Estimates from a network trained on simulations for possibly hypothetical materials

1. BiRbSe2 (Fd-3m): ML-r2SCAN ε_∞ (r2SCAN) 8.5
2. SnTiRu2 (P1): ML-HSE06 ion-clamped dielectric constant 27.0
3. CeNaSiS4 (P21): ML-r²SCAN+rVV10 and HSE06 ion-clamped dielectric constant 4.32
4. Cs10P30C2N3 (I41/amd): ML-r2SCAN ε_∞ (r2SCAN) 4.30
5. ZnCa33Sr2C6N32 (C2/m): ML-r2SCAN ion-clamped dielectric constant 4.88
6. CsVSe2 (P-1): ML-r2SCAN ε_∞ (r2SCAN) 5.63
7. Sc4Au2Se3S6 (Cmc21): ML-r²SCAN and r²SCAN+rVV10 ion-clamped dielectric constant 9.3
8. YMo2N5 (Pnma): ML-r2SCAN ion-clamped dielectric constant 9.5